Estimated by a model fitted to DFT

| Formula | Symmetry | System | Functional | Binding energy (positive if they attract) (Si_Zn(+2) + Li_i(+1) → Si_Zn–Li_i(+3)) [eV] |
|---|---|---|---|---|
| wurtzite ZnO | P63mc | Si on Zn's site next to interstitial Li | surrogate hybrid DFT (HSE06) | -1.03 |